Formula  Symmetry  Theory  Electron effective mass m* [m_e]
C4H10Cl2O2Mg  P21/c  ML-r2SCAN+rVV10  1.2